ML estimates for real and hypothetical materials (not simulated directly)

With ML-r2SCAN meta-GGA, we obtain for triclinic Sr₆ZnCo₂N₉ (P1, #1) (at T = 300 K) a lattice thermal conductivity without isotope scattering of 1.90 W m-1 K-1.